Approximate values: calculated results with some random noise added.

What does approximate DFT-HSE06 give for the E_bind for F_O[−1] + La_Hf[−1] → (F_O-La_Hf)[−2] (positive if bound) of the (La_Hf–F_O) defect complex in m-HfO2? 0.67 eV.
Within the approximate DFT-HSE06 approximation, the charge-state transition level (−2/−4) under the CBM for the (V_Hf–Ti_Hf) defect complex in ferroelectric orthorhombic HfO2 (remark: Ti_Hf–v_Hf(-4) may not be converged; Ti_Hf–v_Hf can rearrange into a lower defect) takes the value 4.12 eV.
When the Ru (11-22) grain boundary with C at interstitial site 1 is treated with approximate LDA (Quantum ESPRESSO, on a learned potential's structure, mesh ang: 40), the segregation energy normalized by the number of defects is -1.0 eV.
The value we adopt for the approximate HSE06+SOC impurity segregation energy from the bulk of Se for Ge in plane 2 (site 3, with 1 Ti and 4 Ge as neighbours) at a contact of amorphous Ti0.50Ge0.50 on Ge, sample 1 is -1.95 eV.
In the approximate DFT-HSE06 description of Y on Zr's site next to a vacancy of O in ZrSiO4 (I41/amd), the E_bind for neutral defects (positive if bound) is about 3.53 eV.
With approximate DFT-r2SCAN, the change in the band discontinuities ΔEv and ΔEc (In0.5Al0.5As minus InP) for Bi_As or Bi_P at the In0.5Al0.5As/InP(001) interface (areal density 0.72 × 10¹⁴ cm⁻²) is 0.01 eV.
The approximate HSE06+SOC result for the barrier height for holes going from InAs0.0625P0.9375 to In0.5Al0.4375Ga0.0625As of InAs0.0625P0.9375/In0.5Al0.4375Ga0.0625As on InP(001) is about 0.0 eV.
Property: E_bind for neutral defects (positive if bound); system: the (V_O–Si_Hf) defect complex in HfZrO4 (hafnium zirconium oxide) (Pc, ordered mixed crystal); approximate DFT-HSE06 value: 0.53 eV.
The approximate DFT-HSE06 value of the E_bind for Fermi energy at mid-gap (positive if bound) for the (V_S–C_S) defect complex in 2H-MoS2 (P63/mmc) is 1.56 eV.
For the Si-doped Co Σ27(115) grain boundary (compact substitutional site), the approximate r2SCAN (Ansatz, mesh ang: 32) segregation energy normalized by the number of defects is about -0.85 eV.
As for TiAl3 on Cd2SeTe(001) (remark: this method failed its lab check), the n-SBH with approximate r2SCAN with HSE06 band edges comes out at about -0.59 eV.
The predicted upper bound on the 3D migration barrier for interstitial W diffusion in ordered zinc-blende InGaAs2 (P-4m2, q = +2, unpaired electrons: 2) (remark: The search reached its limit of time before it had tried every likely hop, so a lower path is likelier than usual; If the spin changes on the way, to 4 unpaired electrons, the barrier in HSE06 could be as low as 0.90 eV), using approximate DFT-r2SCAN, is about 1.61 eV.
The short answer is that the approximate DFT-HSE06 energy of the highest saddle point for an impurity jump for vacancy-assisted diffusion of substitutional Mg on Al sites in corundum Al2O3 (R-3c, q = -4) (remark: 1 of the search's elastic bands or relaxations gave no result, which could hide a lower path; The guest and the vacancy have formal charges of one sign, so they may repel, and be kept together only by the definition) is about 2.52 eV.
For interstitial vanadium diffusion in zinc-blende ZnS (F-43m, q = +2, unpaired electrons: 3) (remark: By the program's test, r2SCAN's top is a crossing of two electronic states, and not a smooth saddle), the 3D migration barrier at the approximate DFT-r2SCAN level of theory is 1.71 eV.
The approximate DFT-r2SCAN ΔEm ([0 0 1] direction) for interstitial Ge diffusion in β-Ga2O3 (C2/m, q = +4) (remark: In r2SCAN a form with the displaced host atom further from the guest, or the host further rearranged, lies up to 0.1 eV below the lowest compact form) is about 0.6 eV.
